Surrogate-model predictions

| crystal | space group | case | functional | remark | result |
|---|---|---|---|---|---|
| HfZrO4 | Pc | C_Zr substitutional defect next to Cd on the Hf sublattice, an ordered alloy | ML-estimated HSE06 | - | binding energy of the -2 complex 0.69 eV |
| wurtzite GaN | - | first-neighbour pair formed by an extra Be atom between lattice sites and the Sn-on-Ga substitution | ML-estimated HSE06 | shallow levels aren't counted | CBM-referenced depth of ε(+3/+1) 0.56 eV |
| SiC | - | interstitial P atom in charge state +1, 3C | ML-estimated HSE06 | - | migration enthalpy 1.96 eV |
| CuAu-I ordered InGaAs2 | - | Fe replacing a Ga atom next to a Cu_i interstitial, an ordered alloy | estimated HSE06 | - | binding energy associated with Fe_Ga(0) + Cu_i(+1) → Fe_Ga–Cu_i(+1) 0.25 eV |
| litharge-type SnO | - | Li atom occupying a Sn site beside Al at a Sn site | ML-estimated HSE06 | shallow levels aren't counted | 0/-2 level, VBM-referenced 0.54 eV |
| monoclinic ZrO2 | - | B atom occupying a Zr site paired with Cl replacing an O atom | ML-predicted HSE06 | - | binding energy for B_Zr(-1) + Cl_O(0) → B_Zr–Cl_O(-1) 2.06 eV |
| zinc-blende CdTe | F-43m | first-neighbour pair formed by Na substituting for Cd and the Be-on-Cd substitution | surrogate HSE06 | - | binding energy in the neutral charge state 0.13 eV |
| crystalline InGaZnO4, with Ga and Zn ordered in rows | - | Fe_In-Ti_Ga complex | ML-HSE06 | - | neutral-state association energy 0.82 eV |
| Si | Fd-3m | -1 state of mobile interstitial Br, diamond-cubic | surrogate r2SCAN | - | energy barrier for diffusion (excluding formation) 1.17 eV |
| diamond (C) | - | nearest-neighbour pair of Sb occupying one C site and an interstitial C atom | ML-predicted HSE06 | - | binding energy of the -1 complex 5.02 eV |
| rock-salt MgO | - | Cl interstitial adjacent to the C-on-Mg substitution | estimated HSE06 | - | binding energy (positive if they attract) (between neutral defects) 2.7 eV |
| wurtzite AlN | P63mc | C_N substitutional defect as a nearest neighbour of the As_N substitutional defect | ML-estimated HSE06 | shallow levels aren't counted | +3/+2 level relative to the VBM 0.58 eV |
| rutile GeO2 | - | substitutional Na on the Ge site immediately neighbouring N occupying one O site | ML-estimated HSE06 | - | binding energy (attraction positive) for N_O(0) + Na_Ge(-3) → N_O–Na_Ge(-3) -0.09 eV |
| zinc-blende SiGe | - | complex of a Na_Si substitution and sulfur in place of one germanium atom, an ordered alloy | ML-HSE06 | - | energy lowering upon pairing, Na_Si(-2) + S_Ge(+1) → Na_Si–S_Ge(-1) 2.84 eV |
| β-Si3N4 | - | Se on N's site next to interstitial Na | ML-HSE06 | - | binding energy for all-neutral constituents 2.46 eV |
| A-type La2O3 | - | In on La's site next to a vacancy of La | surrogate HSE06 | shallow levels aren't counted | transition level above valence band (0/-1) 1.06 eV |